These calculated values have been blurred a little, so none is exact.

For interstitial Au (Auᵢ) diffusion in zinc-blende CdTe (singly positive), we find the approximate r2SCAN meta-GGA E_mig for 3D diffusion to be about 0.35 eV.
Based on approximate HSE06 hybrid DFT, the binding energy (neutral pair from neutral constituents, energy released on pairing) for the Na-Nb pair (NaSr–NbTi) in tetragonal TiSrO₃ (I4/mcm, No. 140) (remark: sensitive to the host's soft mode; the perfect host can distort, which the reference lacks) is estimated at 2.51 eV.
The short answer is that the approximate HSE06 hybrid DFT (+/2+) level's depth below the conduction band minimum for the C-vacancy pair (CB–VN) in c-BN (remark: C_B–v_N can rearrange into a lower defect) is about 3.1 eV.
Here the upper bound on the 3D migration barrier for Pd migration by the interstitial mechanism in GeO2 (P42/mnm, rutile, charge 0) is given by approximate r2SCAN meta-GGA as 1.8 eV.
Within approximate r2SCAN meta-GGA, the energy with respect to the main interfacial site when replacing gallium in the first atomic layer of GaN for beryllium sitting on gallium or indium sites where the In₀.₂₅Ga₀.₇₅N layer meets the underlying GaN(0001) (2.85 × 10¹⁴ atoms per square centimeter) comes to about 0.17 eV.
For Ga in Ti at 750 K, the approximate r2SCAN meta-GGA segregation energy at the most favorable site is 0.0 eV.
Property: metastable (2−/−) level relative to the valence band maximum; system: the Al-Ga pair (AlZr–GaHf) in ordered Hf₀.₅Zr₀.₅O₂ (Pc, No. 7, long-range-ordered alloy); approximate HSE06 hybrid DFT value: about 1.1 eV.
Approximate HSE06 hybrid DFT | the Ga-Ga pair (GaIn–GaIn) in bixbyite In₂O₃ | binding energy (Ga_In (q = 0) + Ga_In (q = 0) -> (Ga_In–Ga_In) (q = 0), energy released on pairing) | about 0.16 eV
Method: approximate r2SCAN meta-GGA; property: unrelaxed interfacial separation energy per unit area; structure: crystalline CuRh on amorphous HfO2 with 7 O/nm² between them (remark: a learned potential made the glass); value: 1.8 J m-2.
As for a WB₂/GaN (0001) stack (remark: this method failed its lab check), the Schottky barrier Φ_n with approximate r2SCAN with HSE06 band edges comes out at 1.09 eV.
In this work, the E_rel (substitutional, Si atomic layer 3, main interface site = 0) for S replacing Ge or Si at the interface between Ge and the Si(111) substrate (1.95 × 10¹⁴ atoms per square centimeter) at the approximate r2SCAN meta-GGA level is 0.04 eV.
Estimated E(d = 3.22 Å) − E(nearest pair) for q = 0 (lowest found) for the Hf-N pair (HfAl–NO) in alpha-Al₂O₃ (approximate r2SCAN meta-GGA): about 0.2 eV.
The table lists the approximate r2SCAN (Ansatz, on VASP's structure) E_seg relative to the bulk for Sb_Si at the a-Pt₀.₅₀Si₀.₅₀/Si contact (plane 4, site 1, 4 Si neighbours, sample 1) as about -0.6 eV.
This section concerns the Ru Σ7(0001) twist GB with one vacancy at the loose site and one at the tight site, whose segregation energy per defect in approximate r2SCAN meta-GGA is -1.13 eV.
In the approximate r2SCAN+rVV10 with HSE06 band edges description of the cubic InP (110)/cubic Ge (110) heterojunction, the E_c(film) - E_c(substrate) is about -0.78 eV.
